formula, method, remark, WF_eff [eV]
crystalline HfTiN2 on amorphous ZrO2 with 2 O/nm² between them, ML-DFT-r2SCAN, a learned potential made the glass; this method failed a lab check, 3.87
crystalline MoN electrode on HfSiO4, ML-DFT-r2SCAN, a learned potential made the glass; this method failed a lab check, 4.38
"crystalline AgIr electrode on HfO2, with 7 interfacial O atoms per nm²", ML-DFT-r2SCAN, a learned potential made the glass; this method failed a lab check, 6.07
"crystalline HfLu electrode on Al2O3, with 4.5 interfacial O atoms per nm²", ML-DFT-r2SCAN, a learned potential made the glass; this method failed a lab check, 3.25
"Zr3Sr electrode on Al2O3, with 2 interfacial O atoms per nm²", ML-DFT-r2SCAN, a learned potential made the glass; this method failed a lab check, 3.24
Zn3Cu electrode on SiO2, ML-DFT-r2SCAN, a learned potential made the glass; this method failed a lab check, 4.08
Cu3Fe electrode on SiO2, ML-DFT-r2SCAN, a learned potential made the glass; this method failed a lab check, 4.09
"Ru3Ti electrode on ZrO2, with 2 interfacial O atoms per nm²", ML-DFT-r2SCAN, a learned potential made the glass; this method failed a lab check, 4.30